Machine-learning estimates, not calculations

Formula, Method, Remark, Result
LiGa (111)/MoN (11-20), estimated r2SCAN+rVV10, -, work of separation (WoS) 2.28 J/m2
ZrB2 (11-20)/AgAuF4 (100), estimated r2SCAN+rVV10, this method failed a lab check: work of separation, work of separation (WoS) 3.83 J/m2
YPt3 (111)/ScNi2 (100), estimated r2SCAN+rVV10, -, work of separation (WoS) 3.73 J/m2
ThN (111)/ScAuSn (110), estimated r2SCAN+rVV10, this method failed a lab check: work of separation, work of separation (WoS) 2.71 J/m2
Hf2Ge (112)/ErMg (110), estimated r2SCAN+rVV10, -, work of separation (WoS) 2.72 J/m2
Ta(110) on ZnF2(110) (rutile structure), estimated r2SCAN+rVV10, this method failed a lab check: a work of adhesion's change between two substrates, interfacial cleavage energy 1.44 J/m2
Pd3Te2 (110)/Al (100), estimated r2SCAN+rVV10, -, work of separation (WoS) 2.74 J/m2
NiO (100)/KF (100), estimated r2SCAN+rVV10, -, work of separation (WoS) 0.44 J/m2
F-43m ScNiSb(110) on Pm-3m BaSnO3(100), estimated r2SCAN+rVV10, -, work of separation (WoS) 2.38 J/m2
I41md NbAs(001) on I4/m Nb4N5(001), estimated r2SCAN+rVV10, -, work of separation (WoS) 3.53 J/m2
LaTaO4 (100)/Sr2TiO4 (001), estimated r2SCAN+rVV10, -, work of separation (WoS) 1.4 J/m2
TiN (100)/V2B3 (010), estimated r2SCAN+rVV10, -, work of separation (WoS) 5.82 J/m2
ZnWO4 (010)/AlSb (110), estimated r2SCAN+rVV10, -, work of separation (WoS) 0.31 J/m2
Fm-3m Cu(100) on Pm-3m TaIr3(100), estimated r2SCAN+rVV10, -, work of separation (WoS) 4.26 J/m2
Nb3Au (111)/AuZn (111), estimated r2SCAN+rVV10, -, work of separation (WoS) 3.79 J/m2
P63/mmc Ru(10-11) on I4/mmm NbPd3(001), estimated r2SCAN+rVV10, -, work of separation (WoS) 5.7 J/m2
NaErS2 (10-14)/CoAsS (010), estimated r2SCAN+rVV10, -, work of separation (WoS) 0.78 J/m2
Sc2S3 (001)/KLuS2 (10-11), estimated r2SCAN+rVV10, -, work of separation (WoS) 0.49 J/m2
P-3m1 Ta2C(10-10) on Pm-3m LaPb3(110), estimated r2SCAN+rVV10, -, work of separation (WoS) 2.92 J/m2
interface between Cd (0001) and NbSi2 (11−21), estimated r2SCAN+rVV10, "this method has passed no lab check, and failed one on pairs that react", interfacial cleavage energy 1.77 J/m2
ScAs (100)/LaOF (100), estimated r2SCAN+rVV10, this method failed a lab check: work of separation, work of separation (WoS) 1.18 J/m2
HfW2 (100)/cubic ZnS (100), estimated r2SCAN+rVV10, this method failed a lab check: work of separation, work of separation (WoS) 3.63 J/m2
Fm-3m Al(111) on P63/mmc MnAs(10-10), estimated r2SCAN+rVV10, -, work of separation (WoS) 1.36 J/m2
Ru7B3 (0001)/MgBe2N2 (0001), estimated r2SCAN+rVV10, this method failed a lab check: work of separation, work of separation (WoS) 2.48 J/m2
R-3 ZnPtF6(01-12) on C2/c BiO2(11-1), estimated r2SCAN+rVV10, -, work of separation (WoS) 0.23 J/m2
Fm-3m Pt(100) on Cmcm BaPd(010), estimated r2SCAN+rVV10, -, work of separation (WoS) 2.54 J/m2
Bi2O2Te (101)/CaZnF4 (112), estimated r2SCAN+rVV10, -, work of separation (WoS) 0.44 J/m2
Ni3B (010)/RuO2 (100), estimated r2SCAN+rVV10, -, work of separation (WoS) 3.27 J/m2
MoSi2 (110)/BeO (10-10), estimated r2SCAN+rVV10, this method failed a lab check: work of separation, work of separation (WoS) 1.35 J/m2
ZnAs (001)/PbS (100), estimated r2SCAN+rVV10, -, work of separation (WoS) 0.46 J/m2
tetragonal YSi2 (001)/SrS (100), estimated r2SCAN+rVV10, this method failed a lab check: work of separation, work of separation (WoS) 0.57 J/m2
CdSiAs2 (101)/CsBr (100), estimated r2SCAN+rVV10, -, work of separation (WoS) 0.36 J/m2